| crystal | space group | case | functional | remark | result |
|---|---|---|---|---|---|
| Cu2ZnSiSe2S2 | C2 | selenium-site fluorine (FSe), Δμ at the growth limit of lowest defect ΔH_f | ML-r2SCAN with HSE06 band edges | further charges may be stable | formation energy (E_F = E_g/2) 1.77 eV |
| LuZnSn | P6_3/mmc | (10-10) surface plane | ML-r2SCAN | - | γ_surf 1.26 J m⁻² |
| amorphous W–Nb–O (19.6 at.% W, 6.2 at.% Nb and 74.2 at.% O) | - | - | ML-r2SCAN | a learned potential made the glass | low-frequency dielectric constant 13.4 |
| CoSnSbO6 | P312 | (0001) surface plane | ML-r2SCAN | - | VBM depth below vacuum 7.72 eV |